# Learned estimates of DFT results (not calculations)

ML-DFT-r2SCAN predicts that a film of PdGe on O-terminated diamond(001) has an interface energy E_int of -1.03 J/m^2.
ML-r2SCAN+rVV10 gives Zr in dilute solid solution in elemental antimony [R3̄m] an enthalpy of solution from the pure element of 0.27 eV.
ML-r2SCANh predicts that ordered Hf₀.₈₇₅Ti₀.₁₂₅O₂ [P1] has an ε_s of 23.2.
an ML model of the study of adsorption in HSE06 (starting from r2SCAN's structures) predicts that a (100) slab of Gd₃Te₄ [I4̄3m] has a HSE06-calculated oxygen adsorption energy ΔE_O of -1.93 eV.
ML-DFT-r2SCAN predicts that Sc₃Ti₃Al₂Cu₄ [Fd3̄m] has a free-carrier plasma frequency of 1.50 eV.
an ML model of a dielectric-dependent hybrid with spin–orbit coupling predicts that AgNbO₃/YScₓLu₁₋ₓO₃ (x = 0.5) grown on SrHf₀.₅Ti₀.₅O₃(001) (remark: this method failed a lab check) has a conduction band step from AgNbO₃ to YSc₀.₅Lu₀.₅O₃ of 3.88 eV.
ML-DFT-r2SCAN gives a (101̄0) slab of RbTh₂Te₂Se [P31m] a work function of 2.81 eV.
ML-DFT-r2SCAN gives Ni/In site exchange in NiInO(PO₄) [Pnma] (charge: 0) a total energy change on exchanging the positions of two nearby atoms of 1.25 eV.